Estimates, from a fitted model

Columns: ML-estimated volume per atom [Å³/atom]; ML-estimated bulk modulus [GPa]; ML-estimated heat of formation [eV/atom]; ML-estimated Young's modulus [gigapascals]
MoBS | 13.02 120 -0.65 204
Br<sub>6</sub>H<sub>16</sub>Mg<sub>2</sub>O<sub>8</sub>Sr | 13.48 23 -1.37 29.9
BrF<sub>5</sub>H<sub>2</sub>Zn | 12.67 23 -1.68 30.3
Ag<sub>9</sub>InSe<sub>6</sub> | 22.2 54 -0.23 36.7
Dy<sub>3</sub>K<sub>2</sub>SbSe<sub>8</sub> | 28.2 36 -1.54 46.9
MgPrTl | 27.0 54 -0.45 81
Ag8H6NF3O | 12.43 47 -0.51 39.3
LaAlCoP7 | 17.26 90 -0.70 160
H7PbC3SNO | 11.31 16 -0.19 22.2
LiTe0.95Se0.05PH4O7 | 10.53 33 -1.58 47.5
V2Cu3 | 12.60 150 0.07 164
Ba<sub>2</sub>F<sub>6</sub>Ge | 17.09 45 -3.51 54
Ge<sub>2</sub>Ni<sub>8</sub>Se<sub>3</sub> (Pmmn) | 13.98 110 -0.31 120
KH<sub>2</sub>C<sub>2</sub>TeO<sub>4</sub>F<sub>3</sub> | 13.73 17 -1.55 22.4
Cl<sub>4</sub>Cu<sub>7</sub>O<sub>14</sub>Rb<sub>2</sub>Se<sub>4</sub> | 16.44 34 -1.03 48.7
Bi6WO12 | 15.37 70 -1.45 85